Estimated by a model fitted to DFT

formula & method & remark & result \\
\hline
R-3c Ti2O3(01-12) on P3_121 AlPO4(10-10) & estimated r²SCAN+rVV10 & this method failed a lab check: work of separation & ideal work of separation (W_sep) 1.3 J/m^2 \\
P63/m LaBr3(11-20) on F-43m ScAuSn(100) & estimated r²SCAN+rVV10 & - & ideal work of separation (W_sep) 0.7 J/m^2 \\
Fm-3m LaS(100) on P-6m2 WN(10-10) & estimated r²SCAN+rVV10 & - & ideal work of separation (W_sep) 2.3 J/m^2 \\
R3m NiS(11-20) on P4/mmm NbRu(101) & estimated r²SCAN+rVV10 & - & ideal work of separation (W_sep) 3.2 J/m^2 \\
Im-3m Fe(110) on P6_3/mmc Cr2AlC(0001) & estimated r²SCAN+rVV10 & - & ideal work of separation (W_sep) 5.8 J/m^2 \\
Fd-3m HfMo2(110) on P4_2/m PdS(110) & estimated r²SCAN+rVV10 & this method failed a lab check: work of separation & ideal work of separation (W_sep) 4 J/m^2 \\
P6_3/mmc SrAgP(10-10) on Fm-3m PbS(100) & estimated r²SCAN+rVV10 & - & ideal work of separation (W_sep) 0.9 J/m^2 \\
Pbam Ru5Si3(010) on C2/m As2Te3(100) & estimated r²SCAN+rVV10 & this method failed a lab check: work of separation & ideal work of separation (W_sep) 1.6 J/m^2 \\
Ga(010) coating on δ-MoN-type MoN(0001) & estimated r²SCAN+rVV10 & this method has passed no lab check, and failed one on pairs that react & separation work 2.1 J/m^2 \\
Fm-3m AcH2(111) on P4_2/mnm Ti2N(110) & estimated r²SCAN+rVV10 & - & ideal work of separation (W_sep) 2 J/m^2 \\
Im-3m Mo(110) on P21/c Ag2SiS3(10-1) & estimated r²SCAN+rVV10 & this method failed a lab check: work of separation & ideal work of separation (W_sep) 2.8 J/m^2 \\
Ccce AuSn4(010) on Immm RbO(011) & estimated r²SCAN+rVV10 & this method failed a lab check: work of separation & ideal work of separation (W_sep) 0.4 J/m^2 \\
Zr(0001) coating on orthorhombic perovskite-type CaSnO3(001) & estimated r²SCAN+rVV10 & this method failed a lab check: a work of adhesion's change between two substrates & separation work 4.7 J/m^2 \\
P6/mmm CoSn(10-10) on P-42_1m BaS3(100) & estimated r²SCAN+rVV10 & this method failed a lab check: work of separation & ideal work of separation (W_sep) 1.6 J/m^2 \\
Fd-3m ZrMo2(100) on Fm-3m CaF2(110) & estimated r²SCAN+rVV10 & this method failed a lab check: work of separation & ideal work of separation (W_sep) 1.1 J/m^2 \\
P63/mmc Ho(10-10) on P63/mmc CrSb(10-10) & estimated r²SCAN+rVV10 & - & ideal work of separation (W_sep) 2.6 J/m^2 \\
F-43m AlAs(111)B on P-3m1 Nd2O3(0001) & estimated r²SCAN+rVV10 & - & ideal work of separation (W_sep) 1.3 J/m^2 \\
Fm-3m BaF2(110) on C222_1 BaNb2O6(010) & estimated r²SCAN+rVV10 & - & ideal work of separation (W_sep) 0.5 J/m^2 \\
R-3m B(01-12) on Pm-3m Ca3BiN(100) & estimated r²SCAN+rVV10 & - & ideal work of separation (W_sep) 2.1 J/m^2 \\
I-42m Cu2HgSiTe4(110) on I-42d CuGaTe2(110) & estimated r²SCAN+rVV10 & - & ideal work of separation (W_sep) 0.7 J/m^2 \\
I4_1md TaAs(103) on P2/c InTaO4(110) & estimated r²SCAN+rVV10 & this method failed a lab check: work of separation & ideal work of separation (W_sep) 1.2 J/m^2 \\
Im-3m Li(100) on I4/mmm K2HgO2(001) & estimated r²SCAN+rVV10 & this method failed a lab check: work of separation & ideal work of separation (W_sep) 0.6 J/m^2 \\
Pnma CoB(001) on Fm-3m HfB12(100) & estimated r²SCAN+rVV10 & - & ideal work of separation (W_sep) 4.6 J/m^2 \\
Pb(111) coating on rhombohedral perovskite-type LaAlO3(10−14) & estimated r²SCAN+rVV10 & this method failed a lab check: a work of adhesion's change between two substrates & separation work 0.5 J/m^2 \\
P4/mbm Hf3Ge2(111) on Pna21 MgSiN2(100) & estimated r²SCAN+rVV10 & this method failed a lab check: work of separation & ideal work of separation (W_sep) 2.8 J/m^2 \\
Fd-3m ZrMo2(110) on P-31c Ti3O(10-11) & estimated r²SCAN+rVV10 & - & ideal work of separation (W_sep) 4.2 J/m^2 \\
Pm-3m Pd3Sn(111) on Pm-3m ScAl3(110) & estimated r²SCAN+rVV10 & - & ideal work of separation (W_sep) 3 J/m^2 \\
P6/mmm AlB2(10-12) on F-43m CdSe(110) & estimated r²SCAN+rVV10 & this method failed a lab check: work of separation & ideal work of separation (W_sep) 1.1 J/m^2 \\
I4/mmm In(110) on Fm-3m NbN(100) & estimated r²SCAN+rVV10 & - & ideal work of separation (W_sep) 1.1 J/m^2 \\
Pm-3m LaMg(100) on Fd-3m Ti2C(100) & estimated r²SCAN+rVV10 & - & ideal work of separation (W_sep) 1.9 J/m^2 \\
Fm-3m PaAs(100) on P6/mmm YbSi2(11-20) & estimated r²SCAN+rVV10 & - & ideal work of separation (W_sep) 1.6 J/m^2 \\
Sc(0001) coating on molybdenum disilicide-type WSi2(101) & estimated r²SCAN+rVV10 & this method has passed no lab check, and failed one on pairs that react & separation work 3.9 J/m^2 \\